Task: estimate the ML model of a dielectric-dependent hybrid with spin–orbit coupling result for β-Ga2O3/β-AlGaO3 on β-In0.25Ga1.75O3(010) (remark: this method failed a lab check).
Answer: conduction-band edge of β-AlGaO$_{3}$ above that of β-Ga$_{2}$O$_{3}$ 1.02 eV

Task: estimate the ML model of a dielectric-dependent hybrid with spin–orbit coupling result for the PbSnO$_{3}$–KTa$_{0.75}$Nb$_{0.25}$O$_{3}$ heterointerface, pseudomorphic on SrTiO$_{3}$(001) (remark: this method failed a lab check).
Answer: conduction-band edge of KTa$_{0.75}$Nb$_{0.25}$O$_{3}$ above that of PbSnO$_{3}$ -0.36 eV